Surrogate-model predictions

Pmn21 TaIrTe4(001) on Fm-3m Au(111) by surrogate r²SCAN+rVV10 → work per unit area to separate the interface into two free surfaces 0.81 J m⁻²
Ni(111) on MgB2(10−11) (aluminium diboride structure) by surrogate r²SCAN+rVV10 (remark: this method has passed no lab check, and failed one on pairs that react) → reversible work per unit area to separate the interface into two free surfaces 4.08 J m⁻²
YB₄(100) (P4/mbm)/Ta(110) (Im3̄m) by surrogate r²SCAN+rVV10 → work per unit area to separate the interface into two free surfaces 3.15 J m⁻²
Cu₃Al(100) (Pmmn)/FeBO₃(101̄1) (R3̄c) by surrogate r²SCAN+rVV10 (remark: this method failed a lab check: work of separation) → work per unit area to separate the interface into two free surfaces 1.69 J m⁻²
DyH₂(111) (Fm3̄m)/Zr₂Se(010) (Pnnm) by surrogate r²SCAN+rVV10 → work per unit area to separate the interface into two free surfaces 1.8 J m⁻²
Pm-3m Ti3InN(111) on Pm-3m SrTl(111) by surrogate r²SCAN+rVV10 → work per unit area to separate the interface into two free surfaces 2.24 J m⁻²
C2/m Ni3Sn4(001) on Fm-3m GeTe(110) by surrogate r²SCAN+rVV10 (remark: this method failed a lab check: work of separation) → work per unit area to separate the interface into two free surfaces 1.18 J m⁻²
MoSi₂(001) (I4/mmm)/CdSiAs₂(110) (I4̄2d) by surrogate r²SCAN+rVV10 (remark: this method failed a lab check: work of separation) → work per unit area to separate the interface into two free surfaces 1.36 J m⁻²
LaMg₂(111) (Fd3̄m)/ZnRh₂O₄(111) (Fd3̄m) by surrogate r²SCAN+rVV10 (remark: this method failed a lab check: work of separation) → work per unit area to separate the interface into two free surfaces 3.91 J m⁻²
WN(0001) (P6̄m2)/HfO₂(210) (Pca2₁) by surrogate r²SCAN+rVV10 (remark: this method failed a lab check: work of separation) → work per unit area to separate the interface into two free surfaces 2.12 J m⁻²
ThOTe(001) (P4/nmm)/BaMg₂Sb₂(0001) (P3̄m1) by surrogate r²SCAN+rVV10 → work per unit area to separate the interface into two free surfaces 0.42 J m⁻²
SrTiO₃(100) (Pm3̄m)/KZnF₃(100) (Pm3̄m) by surrogate r²SCAN+rVV10 → work per unit area to separate the interface into two free surfaces 2.11 J m⁻²
Sc₃InN(110) (Pm3̄m)/SrMg₂N₂(0001) (P3̄m1) by surrogate r²SCAN+rVV10 (remark: this method failed a lab check: work of separation) → work per unit area to separate the interface into two free surfaces 1.55 J m⁻²
Al₃Sc(111)/Sr₂TiO₄(001) by surrogate r²SCAN+rVV10 (remark: this method failed a lab check: a work of adhesion's change between two substrates) → reversible work per unit area to separate the interface into two free surfaces 0.99 J m⁻²
Nb₃Se₄(101̄0) (P6₃/m)/KLaTe₂(101̄4) (R3̄m) by surrogate r²SCAN+rVV10 (remark: this method failed a lab check: work of separation) → work per unit area to separate the interface into two free surfaces 0.96 J m⁻²
TiSi₂(001) (Cmcm)/Bi₄Te₃(101̄1) (R3̄m) by surrogate r²SCAN+rVV10 (remark: this method failed a lab check: work of separation) → work per unit area to separate the interface into two free surfaces 1.16 J m⁻²
ZrGe₂(010) (Cmcm)/YMg(100) (Pm3̄m) by surrogate r²SCAN+rVV10 → work per unit area to separate the interface into two free surfaces 3.51 J m⁻²
Mo(110)/Nb₂C(011̄1) by surrogate r²SCAN+rVV10 (remark: this method has passed no lab check, and failed one on pairs that react) → reversible work per unit area to separate the interface into two free surfaces 4.45 J m⁻²
GaP(110) (F4̄3m)/BaS(100) (Fm3̄m) by surrogate r²SCAN+rVV10 → work per unit area to separate the interface into two free surfaces 0.42 J m⁻²
Ta₂N(0001) (P3̄1m)/BeF₂(101̄0) (P3₁21) by surrogate r²SCAN+rVV10 (remark: this method failed a lab check: work of separation) → work per unit area to separate the interface into two free surfaces 1.33 J m⁻²
V(110) (Im3̄m)/CaPtO₃(001) (Cmcm) by surrogate r²SCAN+rVV10 (remark: this method failed a lab check: work of separation) → work per unit area to separate the interface into two free surfaces 4.99 J m⁻²
Fe(110) on MoN(10−11) (δ-MoN structure) by surrogate r²SCAN+rVV10 (remark: this method has passed no lab check, and failed one on pairs that react) → reversible work per unit area to separate the interface into two free surfaces 4 J m⁻²
SrNb₄O₆(001) (P4/mmm)/ThRh₃(110) (Pm3̄m) by surrogate r²SCAN+rVV10 → work per unit area to separate the interface into two free surfaces 2.19 J m⁻²
Fm-3m ZrO2(110) on Fm-3m MnS(100) by surrogate r²SCAN+rVV10 → work per unit area to separate the interface into two free surfaces 1.46 J m⁻²